# Estimates from a network trained on simulations for real and hypothetical materials

[ML-r²SCAN+rVV10] NiAl(110)/SiO2(111) (α-cristobalite structure) interface (remark: this method failed a lab check): work of separation = 0.66 J m-2
[ML-RPBE] Mg4HfIn7 [P-3m1], (01-12) surface: Ead of Cl using RPBE = -1.71 eV